# Predictions of a model fitted to DFT for possibly hypothetical materials (not simulated directly)

1. Ca3V3O7F5 (P42/mnm): ML-r²SCAN+U shifted to the HSE06 gap optical constant n at 589 nm 1.92